Learned estimates of DFT results (not first-principles results).

With ML-r²SCAN+rVV10, we obtain for the YPt3(100) (Pm-3m)/CaCd2Sb2(10-11) (P-3m1) interface an interfacial dipole shift of 1.4 eV. With ML-r2SCAN, we obtain for rhombohedral Y2V11Cr11Rh2 in R3m a transverse acoustic velocity of 3.1 km s⁻¹. With ML-r2SCAN, we obtain for tetragonal Sr2MgNi4Rh3 in P-4m2 an imaginary dielectric function ε_2 (interband only) at 0.5 eV of 74. With ML-r²SCAN+rVV10 with HSE06 band edges, we obtain for MgAl2O4(100) (Fd-3m)/K3As(0001) (P63/mmc) a CBO (MgAl2O4 relative to K3As) of 2.2 eV. Calculations on cubic Ti2FePtW3N3 in F-43m with ML-r2SCAN yield an imaginary dielectric function ε_2 (interband only) at 1 eV of 48. With ML-r²SCAN+rVV10, we obtain for orthorhombic Ba2GaAsP in Pmmn a crystallographic density D_x of 5.0 g cm⁻³. With ML-r2SCAN, we obtain for tetragonal BaTm2Ag3 in P4/mmm a Fermi-surface rms average of v_F of 5.2 ×10⁵ m/s. Calculations on orthorhombic HfSi2S8 in Cmce with ML-r²SCAN+rVV10 yield an estimated spin-orbit-corrected direct band-gap energy of 1.8 eV. Calculations on AlBa5S8 in F-43m with ML-r2SCAN yield an average sound velocity of 2.2 km s⁻¹. Calculations on orthorhombic La2Al3B3 in Pmmm with ML-r2SCAN yield a N(E_F) including spin-orbit coupling of 0.30 per eV per atom. With ML-r2SCAN, we obtain for rhombohedral Ag2Rh3Au in R-3m an elastic modulus c44 of 49 GPa. Calculations on trigonal La4AlTe2As2S in P3m1 with ML-r²SCAN+rVV10 yield a net spin moment of 0.00 Bohr magnetons per atom. Calculations on tetragonal ordered LaPd2Ga0.5Al1.5 in P-4m2 with ML-r2SCAN yield a plasma frequency along the direction where it is highest of 4.9 eV. Calculations on monoclinic Sr2AuAlSb in P21/m with ML-r²SCAN+rVV10 yield a hyperbolic bandwidth of 0.30 eV. Calculations on Ta2Ag3 in C2/m with ML-optB86b-vdW yield an electronic DOS g(E_F) of 0.54 per eV per atom. With ML-r²SCAN+rVV10, we obtain for orthorhombic AlCoSi4 in Pmma a crystallographic density D_x of 3.7 g cm⁻³.